Neither calculated nor measured, every value below is a machine-learned model's estimate of what the named method would find. Some random noise has been added.

The estimated r2SCAN value of the segregation energy (best interface site versus semiconductor bulk, negative values favour pile-up) for Ni at an interstitial site at the junction of Ti and Ge(001) (remark: an idealized interface) is -2.4 eV.
In this work, the segregation energy (energy change on moving the dopant from inside the semiconductor to its most stable interface site) for a substitutional Be atom at the interface between Hf5Si3 and SiGe(110) (remark: an idealized interface) at the estimated r2SCAN level is -1.4 eV.
For the O_As substitutional defect paired with F at an interstitial site at nearest-neighbour distance in GaAs (remark: all defects neutral), estimated HSE06 gives the pairwise binding energy as 2.2 eV.
Q: What is the estimated r2SCAN separation energy per unit area (after relaxation, impurity kept on the side that minimizes the energy) for Ag(111) on OsO2(101) (rutile structure) with 3.1 atoms/nm² of Mn where the two meet (remark: not checked against measurements)? A: 0.97 J/m2.
Estimated work of adhesion (energy per area to part the interface into relaxed surfaces, leaving the impurity where the energy is lower) for a film of Pt(001) on ZrSiO4(100) (zircon structure) with a sheet density of 1.9e14 Cl atoms per cm² at the interface (remark: this method failed a lab check: a work of adhesion's change between two substrates) (estimated r2SCAN+rVV10): 0.4 J/m2.
In the case of an interstitial H atom at the boundary between Si(110) and a film of La (remark: an idealized interface), the dopant segregation energy from estimated r2SCAN is -1.8 eV.
Estimated r2SCAN dopant segregation energy (positive if the dopant prefers the semiconductor interior to every interface site) for the Yb/Ge(111) heterointerface hosting Mg substituting for Ge (remark: an idealized interface): -1.3 eV.
